# Output of a DFT surrogate for materials that may not exist (not calculations)

ML-r²SCAN+rVV10 with HSE06 band edges run on Cu2MgSiTe4 (I-42m, #121), iron dopant on a magnesium site (Fe_Mg) (remark: further charges may be stable) finished: (0/-) level relative to the valence band maximum = 1.35 eV
ML-r²SCAN+rVV10 run on P4/mmm TiAlN2(110) [rock salt (100)] on P6_3/mmc Al5C3N(0001) (remark: this method failed a lab check) finished: work of separation W_sep = 1.58 J/m2
ML-r2SCAN meta-GGA run on a-SiO2/a-HfO2 (oxide layer: 75% Sc + 25% Ge) (remark: a learned potential made the glass; this method failed a lab check; the HfO2 is largely crystalline) finished: Vt shift = -0.119 V
ML-DD-RSH-CAM run on Ba2ScPaO6 (C2/m), Ba on Pa's site (remark: further charges may be stable) finished: (0/-) level relative to the valence band maximum = 1.70 eV
ML-r2SCAN meta-GGA run on RbSrPO4 (rubidium strontium phosphate) (Pnma, #62) finished: optical dielectric constant calculated with r2SCAN = 2.67
an ML model of a dielectric-dependent hybrid+SOC run on SrTiO3/Ba0.5Pb0.5Zr0.75Ti0.25O3 interface grown on KNbO3(001) (remark: this method failed a lab check) finished: electron barrier from SrTiO3 into Ba0.5Pb0.5Zr0.75Ti0.25O3 = 0.63 eV
ML-r2SCAN meta-GGA run on Th3FeCo9Si4 (F-43m) finished: plasma frequency ωp = 2.04 eV
ML-r²SCAN+rVV10 with HSE06 band edges run on R-3c Cr2O3(01-12) on Pm-3m BaSnO3(100), fit 2 finished: hole barrier from Cr2O3 into BaSnO3 = 0.86 eV
ML-r2SCAN meta-GGA run on Mg3MnAu6 (P2_1/m, #11), neutral manganese monovacancy (V_Mn), μ_Mn at the Mn-rich limit finished: E_form = 1.06 eV
ML-r2SCAN meta-GGA run on MgSrBeO3 (Pna2_1, #33) finished: ΔHf = -2.92 eV/atom
ML-r2SCAN meta-GGA run on ZnGaBPO6 (010) (Cc, #9) finished: VBM depth below vacuum = 6.68 eV
ML-r²SCAN with HSE06 band edges run on TiAl3 in contact with Si(100) (remark: this method failed a lab check) finished: Schottky barrier Φn = 0.30 eV
ML-r2SCAN meta-GGA run on V2N (divanadium nitride) (P-3m1, #164) finished: electron-phonon resistivity at 300 K = 21.6 μΩ cm
ML-r²SCAN with HSE06's shift run on amorphous Ge24As27P24Te25 (remark: a learned potential made the glass; this method failed a lab check) finished: predicted Tauc band gap = 0.52 eV
ML-HSE06 hybrid DFT run on TiOF2 (titanium oxyfluoride) (C222_1, #20) finished: electronic contribution to the dielectric constant = 3.31
ML-DFT (PBEsol) run on Y6GaAg2 (P-62m, #189) finished: predicted E_gap = 0.00 eV
ML-r2SCAN meta-GGA run on Ga5Al7O16 (P6_3/mmc, #194), single Al ↔ Ga site swap, charge: 0 finished: formation energy of a close antisite pair = 0.37 eV
an ML model of a learned potential run on amorphous Si–Al–La–O–N (17.4 at.% Si, 16.2 at.% Al, 6.9 at.% La, 39.2 at.% O and 20.2 at.% N) finished: mass density (ρ) = 3.63 g/cm^3
ML-HSE06 on a learned potential's paths run on Cd3BeTe4 (I-42m, #121), Be_i migration, ion charge: 2, path: the easiest finished: diffusion energy barrier = 0.79 eV
an ML model of the study of adsorption in HSE06 (starting from r²SCAN+rVV10's structures) run on K4CdP2 (0001) (R-3m, #166) finished: HSE06 adsorption energy of O = 1.13 eV
ML-PBEsol+SOC run on Mg8CuZn4 (I4/m, #87) finished: electron-phonon resistivity at 300 K = 10.4 μΩ cm
ML-r²SCAN on a learned potential's paths run on Sc6Cr3Ni20Ir2Rh6 (Cm, #8), Cr_i migration, path: the easiest finished: diffusion energy barrier = 0.86 eV
ML-HSE06 hybrid DFT run on Cs2ZnS2 (Ibam) finished: predicted E_gap = 3.81 eV
ML-r²SCAN+U run on RbPbLaF6 (Imm2, #44), single Rb ↔ Pb site swap, charge: 0 finished: formation energy of a close antisite pair = 0.19 eV
ML-r2SCAN meta-GGA run on amorphous AlNi (atomic ratio Al:Ni = 51:49) (remark: a learned potential made the glass) finished: mass density (ρ) = 5.80 g/cm^3
ML-r2SCAN meta-GGA run on CaSeO3 (calcium selenite) (Pnma, #62), (011) surface plane finished: surface energy per unit area = 0.44 J/m2
ML-r²SCAN+rVV10 with HSE06 band edges run on Pm-3m ZrIr3(100)/Pmn2_1 Cu2ZnSiS4(010) (remark: this method failed a lab check) finished: Schottky barrier Φn = 1.47 eV
ML-r²SCAN+U run on PtTi2O6 (P2_1/c, #14) finished: me* = 1.14 m_e
an ML model of a learned potential run on amorphous Si–Sc–Ta–O (17.5 at.% Si, 11.3 at.% Sc, 5.5 at.% Ta and 65.7 at.% O) finished: mass density (ρ) = 3.59 g/cm^3
ML-r²SCAN+rVV10 run on ZnF6 (P-1, #2) (remark: without LO-TO splitting) finished: top zone-centre optical mode = 888 cm⁻¹
ML-HSE06 hybrid DFT run on HgCd3S4 (P-43m, #215), uranium dopant on a cadmium site (U_Cd) (remark: further charges may be stable) finished: (+/0) level relative to the valence band maximum = 1.70 eV
ML-r²SCAN+rVV10 run on TiV2Bi3 (F-43m, #216) finished: shear modulus μ = 24.2 GPa